Predictions of a model fitted to DFT for real and hypothetical materials

Task: estimate the ML-r²SCAN result for Ac2CO5 (space group #63).
Answer: hole mass 1.96 m_e

Q: What does ML-r2SCAN+rVV10 give for C15H14FeO4 (space group #9)?
A: The hole mass is 30.5 m_e.

Q: What does ML-r2SCAN+rVV10 give for Ac4SnPbBr16 (actinium tin lead bromide) (space group #12)?
A: The hole mass is 3.03 m_e.

Q: What does ML-r²SCAN give for P2RhSi3 (space group #1)?
A: The hole mass is 0.51 m_e.

Q: What does ML-r2SCAN+U give for BaF21Mg3Sr2W3 (space group #11)?
A: The hole mass is 24.8 m_e.

Q: What does ML-r2SCAN+rVV10 give for Rb2BaCl6 (rubidium barium chloride) (space group #2)?
A: The hole mass is 6.1 m_e.

Q: What does ML-r2SCAN+rVV10 give for the Cs-Hg-Pb compound Cs2HgPb (space group #63)?
A: The hole mass is 1.10 m_e.

Q: What does ML-r²SCAN give for Ca2Ge3O16Zr3 (space group #1)?
A: The hole mass is 7.6 m_e.